Surrogate-model predictions

Within estimated hybrid DFT (HSE06), tantalum substituting for hafnium adjacent to a copper interstitial defect in polar orthorhombic HfO₂ (#29) is found to have a binding energy (positive if they attract) (between neutral defects) of 0.91 eV.